Estimated by a model fitted to DFT

Fm-3m Ir(100) on Fm-3m NaBr(100); ML-r2SCAN+rVV10 (remark: this method failed a lab check: work of separation); interfacial work of separation: 0.53 J m-2
hexagonal Tc(0001)/rhombohedral GaF3(01-12); ML-r2SCAN+rVV10 (remark: this method failed a lab check: work of separation); interfacial work of separation: 0.79 J m-2